Calculated results with some random noise added

diamond cubic Si in Fd-3m, S on Si's site next to interstitial Si / approximate HSE06 (remark: S_Si–Si_i(0) has rearranged away from the named sites) / pair binding energy for (S_Si–Si_i)⁰ from S_Si⁰ + Si_i⁰ (positive means attraction) 4.16 eV
monoclinic HfO2 in P21/c, Mg on Hf's site next to interstitial F / approximate HSE06 (remark: Mg_Hf–F_i can rearrange into a lower defect; F_i can rearrange into a lower defect) / pair binding energy for EF at the CBM (positive means attraction) 0.15 eV
3C-carborundum, H_i–N_C center / approximate HSE06 / pair binding energy for (N_C–H_i)⁺² from N_C⁺¹ + H_i⁺¹ (positive means attraction) -0.25 eV
bixbyite indium sesquioxide in Ia-3, H_i–Al_In center / approximate HSE06 / pair binding energy for neutral pair from neutral constituents (positive means attraction) 0.06 eV